# Values estimated by a neural network for known or invented materials (not calculations)

| crystal | symmetry | system | functional | remark | result |
|---|---|---|---|---|---|
| TiBaSiO5 | P21, #4 | vacancy on the O sublattice, under the most favorable growth conditions for the defect | ML-r2SCAN with HSE06 band edges | further charges may be stable | defect formation energy E^f for a mid-gap Fermi level -2.02 eV |
| tungsten molybdenum sulfide (W2MoS6) | Cm, #8 | - | ML-r2SCAN+rVV10 | - | formation energy per atom -0.94 eV per atom |
| intermetallic SrCa3Sc2Ni11(10-11) surface | R-3m, #166 | - | ML-RPBE | - | ΔE_CH3* (RPBE) 0.30 eV |
| VBF5 | C2/c, #15 | - | ML-HSE06 | - | high-frequency dielectric constant 1.91 |
| Tl2O(0001)/NaTlO2(10-11) interface | - | - | ML-r2SCAN+rVV10 with HSE06 band edges | - | ΔE_v (Tl2O relative to NaTlO2) 1.23 eV |
| barium aluminum germanide (Ba3Al2Ge3) | Cmcm, #63 | (0 1 0) face | ML-PBEsol | - | vacuum work function 2.06 eV |
| ordered In0.75Al0.25P | P-43m, #215 | P-on-In antisite | ML-r2SCAN+rVV10 with HSE06 band edges | further charges may be stable | trap level E_t − E_v (1+/0) 1.28 eV |
| Bi3In10Ca3Li5As | P3m1, #156 | - | ML-HSE06 | - | predicted energy gap 0.00 eV |